Si covered by a-Hf₀.₈Lu₀.₂O₁.₉ by ML-r2SCAN with hybrid band edges, after melting in r2SCAN (remark: this method failed a lab check) → electron tunneling barrier 1.6 eV
WSi₂(001) (molybdenum disilicide type)/Cr(110) interface by ML-r2SCAN+rVV10 (remark: this method failed a lab check) → work of separation W_sep 4.2 J/m2
Np2O2S (P-3m1) by ML-r²SCAN → incompressibility 107 GPa
rhombohedral CaCuO₂ (R3̄m, rhombohedral), neutral vacant oxygen site (VO), under oxygen-rich conditions by ML-HSE → formation energy E_f 2.7 eV
Si₀.₃₈Al₀.₃₅B₀.₂₇O₁.₆₉ glass by ML-r2SCAN with HSE06's shift (remark: a learned potential made the glass; this method failed a lab check) → predicted optical band gap Eg from the Tauc plot 6.8 eV
Si0.90625Sn0.09375/Si0.8125Ge0.1875 on Ge(110) by ML-HSE06 with spin–orbit coupling (remark: this method failed a lab check) → conduction band offset of Si₀.₈₁₂₅Ge₀.₁₈₇₅ with respect to Si₀.₉₀₆₂₅Sn₀.₀₉₃₇₅ 0.0 eV
η-carbide-type Cu₂Ti₄O by ML-r²SCAN → direction-averaged coefficient of linear thermal expansion (CLTE) at 300 K 9 ppm/K
tetragonal BeK₂O₂ (001) surface (P4₂/nmc, tetragonal) by ML-r²SCAN → γ_surf 0.3 J/m2
hexagonal Fe₅Ti₃P₄ (P6₃mc, hexagonal) by ML-r²SCAN → plasma frequency 1.2 eV
Bi(0001)/MoSe₂ monolayer contact by ML-r2SCAN+rVV10 → energy per unit area to separate the interface into unrelaxed slabs 0.3 J/m2
orthorhombic GaMgF₅ (C222₁, orthorhombic), aluminum replacing magnesium (AlMg), growth conditions most conducive to defect formation by ML-r2SCAN with HSE06 band edges (remark: further charges may be stable) → defect formation energy at mid-gap -1.0 eV
Bi₃CaSe₆ homobilayer by ML-r2SCAN+rVV10 (remark: this method failed a lab check) → ideal work of separation 0.34 J/m2
orthorhombic TiCa₂Se₄ (Immm, orthorhombic) by ML-GGA-PBEsol → ρ(300 K) 85 micro-ohm cm
body-centered cubic niobium, Ge at infinite dilution by ML-r²SCAN → impurity solution energy relative to its pure element -1.0 eV
hexagonal Sn₃GeSe₈ (P6̄, hexagonal) by ML-r2SCAN+rVV10 → incompressibility 29 GPa
tetragonal lithium tetraborate (110) surface (I4₁cd, tetragonal), from the bulk band edges by ML-r²SCAN → E_vac − E_VBM 7.6 eV
orthorhombic AuPdSnNi₃Cu₂ (Imm2, orthorhombic) by ML-r²SCAN → G-modulus 49 GPa
trigonal Ag₃AlTa₆O₁₈ (P31m, trigonal) by ML-r²SCAN → G-modulus 59 GPa
film of NiSi(001) on cubic GaN(110) by ML-r2SCAN+rVV10 with HSE06 band edges (remark: this method failed a lab check) → Ec − EF at the interface 0.8 eV
trigonal Be₅Ni₃Pt (P3m1, trigonal) by ML-r²SCAN → G-modulus 98 GPa
rhombohedral Nb₃AgF₁₈ (R3̄, rhombohedral) by ML-r2SCAN+rVV10 → electron effective mass m* 20 m0
PtCo on amorphous ZrO2 by ML-r²SCAN (remark: a learned potential made the glass; this method failed a lab check) → EWF 4.8 eV
Cd₀.₅₆₂₅Zn₀.₄₃₇₅Se/Mg₀.₃₁₂₅Cd₀.₆₈₇₅S on a (001) InP substrate by ML-HSE06 with spin–orbit coupling (remark: this method failed a lab check) → valence band offset of Zn₀.₄₃₇₅Cd₀.₅₆₂₅Se with respect to Cd₀.₆₈₇₅Mg₀.₃₁₂₅S 0.8 eV
tetragonal Be₆SiP₂S (P4̄m2, tetragonal), nitrogen replacing sulfur (NS) by ML-r2SCAN with HSE06 band edges (remark: further charges may be stable) → transition level ε(1−/0) measured from the VBM 0.0 eV
beta-potassium bismuth sulfide by ML-r2SCAN and r2SCAN+rVV10 → high-frequency dielectric constant 7.0
orthorhombic Ag₂RbSbS₄ (I222, orthorhombic) by ML-r2SCAN+rVV10 → predicted E_gap 0.8 eV
Nb2SiO5 (Fddd) by ML-r2SCAN+U → formation energy per atom -2.7 eV atom⁻¹
ZrRu on AlGaN2(000-1) by ML-r2SCAN with HSE06 band edges (remark: this method failed a lab check) → Ec − EF at the interface 1.7 eV
non-crystalline B₃₃Hf₅₂Ta₁₅ by ML-r²SCAN (remark: a learned potential made the glass) → formation energy -0.2 eV atom⁻¹
film of Au(100) on BeO(101̄0) by ML-r2SCAN+rVV10 with HSE06 band edges (remark: this method failed a lab check) → Ec − EF at the interface 5.5 eV
ScPd5 (Cmmm) by ML-r²SCAN → plasma frequency 4.5 eV
orthorhombic MoTiZnO₆ (Pbcn, orthorhombic) by ML-r2SCANh → static εr 37